Estimates for ideal, clean interfaces

* t-ZrO$_{2}$ (101) covered by cubic GaN (111)A: ML-predicted r2SCAN+rVV10 work of separation 2.38 J/m²
* SrMg$_{2}$Sb$_{2}$ (0001) covered by BaZrO$_{3}$ (110): ML-predicted r2SCAN+rVV10 work of separation 0.99 J/m²
* Pm-3m LaPb3(111) on P-3m1 Pd3P2S8(0001): ML-predicted r2SCAN+rVV10 (remark: this method failed a lab check: work of separation) work of separation 0.37 J/m²
* TaN (10$\bar{1}$0) (P$\bar{6}$m2) covered by Nb$_{6}$C$_{5}$ (11$\bar{1}$): ML-predicted r2SCAN+rVV10 work of separation 2.51 J/m²
* KPrO$_{2}$ (10$\bar{1}$4) covered by LuIr$_{2}$ (100): ML-predicted r2SCAN+rVV10 (remark: this method failed a lab check: work of separation) work of separation 1.35 J/m²
* Pa-3 MgSe2(100) on Fd-3m C(100): ML-predicted r2SCAN+rVV10 work of separation 2.03 J/m²
* Ta$_{2}$N (10$\bar{1}$0) covered by Pt$_{3}$Ge (101): ML-predicted r2SCAN+rVV10 work of separation 4.03 J/m²
* Cu$_{2}$ZnSnSe$_{4}$ (001) covered by Bi$_{2}$TeO$_{5}$ (100): ML-predicted r2SCAN+rVV10 work of separation 0.55 J/m²
* Pmmn Ag3Sn(001) on I4/mmm Pt2Si(101): ML-predicted r2SCAN+rVV10 work of separation 2.06 J/m²
* TaSi$_{2}$ (10$\bar{1}$0) covered by PrHg (111): ML-predicted r2SCAN+rVV10 work of separation 2.71 J/m²
* cubic ZnS (100) covered by body-centered cubic W (110): ML-predicted r2SCAN+rVV10 (remark: this method failed a lab check: work of separation) work of separation 2.44 J/m²
* VTc (111) covered by CuAl$_{2}$ (110): ML-predicted r2SCAN+rVV10 work of separation 4.53 J/m²
* CaH$_{2}$ (100) covered by ZrTe (10$\bar{1}$1): ML-predicted r2SCAN+rVV10 (remark: this method failed a lab check: work of separation) work of separation 1.72 J/m²
* Fm-3m DyH2(110) on P4/mmm CoPt(100): ML-predicted r2SCAN+rVV10 work of separation 3.36 J/m²
* TiN (100) covered by WC (11$\bar{2}$0): ML-predicted r2SCAN+rVV10 work of separation 2.37 J/m²
* Nb$_{2}$C (201) covered by MoP (10$\bar{1}$1): ML-predicted r2SCAN+rVV10 work of separation 3.89 J/m²
* NaBr (100) covered by RbDyS$_{2}$ (0001): ML-predicted r2SCAN+rVV10 work of separation 0.17 J/m²
* NbAs (001) covered by Nb$_{3}$Au (100): ML-predicted r2SCAN+rVV10 work of separation 4.23 J/m²
* Pd (111) covered by ZrAl$_{3}$ (001): ML-predicted r2SCAN+rVV10 work of separation 4.82 J/m²
* CuInO$_{2}$ (01$\bar{1}$2) covered by AgInSe$_{2}$ (103): ML-predicted r2SCAN+rVV10 work of separation 0.87 J/m²
* CaTe (100) covered by InTe (110): ML-predicted r2SCAN+rVV10 (remark: this method failed a lab check: work of separation) work of separation 0.42 J/m²
* Pnma PtGe(001) on P4/mmm K2PtCl4(001): ML-predicted r2SCAN+rVV10 (remark: this method failed a lab check: work of separation) work of separation 0.3 J/m²
* P63/mmc YCuO2(11-20) on I4/mmm Ba2SnO4(001): ML-predicted r2SCAN+rVV10 work of separation 1.28 J/m²
* Ru (0001) on YAlO$_{3}$ (001) (orthorhombic perovskite type): ML-predicted r2SCAN+rVV10 (remark: this method failed a lab check: a work of adhesion's change between two substrates) work of separation 1.78 J/m²
* LaCd (110) covered by Ta$_{3}$Al$_{2}$C (110): ML-predicted r2SCAN+rVV10 work of separation 2.81 J/m²
* P63/mmc Na3As(0001) on Fmmm Rb2P3(111): ML-predicted r2SCAN+rVV10 work of separation 0.29 J/m²
* Ir (110) covered by PdGa (110): ML-predicted r2SCAN+rVV10 work of separation 4.72 J/m²
* NiB (110) covered by NbSe$_{2}$ (0001): ML-predicted r2SCAN+rVV10 work of separation 1.55 J/m²
* CoSi$_{2}$ (110) covered by TiSi (001): ML-predicted r2SCAN+rVV10 work of separation 2.8 J/m²
* Pt$_{2}$Si (101) covered by Ta$_{2}$C (10$\bar{1}$0): ML-predicted r2SCAN+rVV10 work of separation 4.47 J/m²
* InGaZnO$_{4}$ (11$\bar{2}$0) covered by WSi$_{2}$ (001): ML-predicted r2SCAN+rVV10 (remark: this method failed a lab check: work of separation) work of separation 2.55 J/m²
* Fm-3m Ag(111) on Cmcm InVO4(001): ML-predicted r2SCAN+rVV10 (remark: this method failed a lab check: work of separation) work of separation 1.45 J/m²